Compound	Symmetry	Functional	Remark	Result
monoclinic Pd$_{2}$Mn$_{3}$Fe	C2, No. 5	ML-DFT-r2SCAN	-	Debye temperature T$_{D}$ 347 K
triclinic ScFe(PO$_{4}$)(OH)	P$\bar{1}$, No. 2	ML-r2SCAN+U shifted to the HSE06 gap	-	long-wavelength birefringence 0.065
SrMnPdSb2	I-4m2	ML-DFT-r2SCAN	-	largest spin magnetic moment in an atom-centered sphere 4.12 μB
monoclinic C$_{11}$H$_{17}$BrO$_{5}$	P2$_{1}$, No. 4	ML-r2SCAN+SOC	-	hole-band spin splitting 1.84 meV
Y8NAs3Te4	R-3m	ML-r2SCAN+rVV10	-	second-order elastic constant C$_{13}$ 51 GPa
amorphous Hf67Y28Si5 oxynitride with 8% N	-	ML-r2SCAN+rVV10	a learned potential made the glass	mean nearest-neighbour bond distance 2.157 Å
lanthanum (111) coating on magnesium silicon nitride (100) (β-NaFeO2 structure)	-	ML-r2SCAN+rVV10	-	interfacial separation 2.13 Å
(11$\bar{2}$2)-oriented trigonal CaTiTeS$_{6}$ surface	P312, No. 149	ML-DFT-r2SCAN	-	tensile surface stress τ averaged over in-plane directions 0.21 N/m